Machine-learning estimates, not calculations

ML-r²SCAN+rVV10 run on YNi2(100)/TlAgTe(100) (remark: this method failed a lab check: work of separation) finished: interface separation energy = 1.87 J m-2
ML-r²SCAN+rVV10 run on MgGeN2(100)/CaS(100) finished: interface separation energy = 0.89 J m-2
ML-r²SCAN+rVV10 run on SnTe(100)/PdS(001) finished: interface separation energy = 1.05 J m-2
ML-r²SCAN+rVV10 run on Ta2Se(001)/BaI2(100) (remark: this method failed a lab check: work of separation) finished: interface separation energy = 0.23 J m-2
ML-r²SCAN+rVV10 run on I-42d AgAlTe2(101) on Fm-3m GeTe(111) finished: interface separation energy = 0.46 J m-2
ML-r²SCAN+rVV10 run on Hf2Te(001)/LaCuO3(01-12) finished: interface separation energy = 4.84 J m-2
ML-r²SCAN+rVV10 run on Fm-3m LaH2(111) on P63/mmc TiSe(10-10) finished: interface separation energy = 1.21 J m-2
ML-r²SCAN+rVV10 run on Pb(111)–Al2O3(0001) (corundum structure) interface (remark: this method failed a lab check: a work of adhesion's change between two substrates) finished: work of interfacial separation per unit area = 0.57 J m-2
ML-r²SCAN+rVV10 run on V6C5(0001)/hexagonal CdSe(0001)B (remark: this method failed a lab check: work of separation) finished: interface separation energy = 1.65 J m-2
ML-r²SCAN+rVV10 run on Pa-3 PtP2(100) on R-3m Ba2NF(10-14) finished: interface separation energy = 2.12 J m-2
ML-r²SCAN+rVV10 run on P63/mmc Os(0001) on Pm-3m TbMg(100) finished: interface separation energy = 3.68 J m-2
ML-r²SCAN+rVV10 run on Ru(0001)–S-terminated Ti2SC(0001) (211 MAX structure) interface (remark: this method has passed no lab check, and failed one on pairs that react) finished: work of interfacial separation per unit area = 2.49 J m-2
ML-r²SCAN+rVV10 run on I4/mcm Mo5Si3(100) on P63mc AlN(10-10) (remark: this method failed a lab check: work of separation) finished: interface separation energy = 2.55 J m-2
ML-r²SCAN+rVV10 run on Ba(110)–MoC(10−11) (tungsten carbide structure) interface (remark: this method has passed no lab check, and failed one on pairs that react) finished: work of interfacial separation per unit area = 1.75 J m-2
ML-r²SCAN+rVV10 run on AgMg(110)–SrO-terminated SrTiO3(001) (cubic perovskite structure) interface (remark: this method failed a lab check: a work of adhesion's change between two substrates) finished: work of interfacial separation per unit area = 0.79 J m-2
ML-r²SCAN+rVV10 run on Au(001)–YVO4(100) (zircon structure) interface (remark: this method failed a lab check: a work of adhesion's change between two substrates) finished: work of interfacial separation per unit area = 0.63 J m-2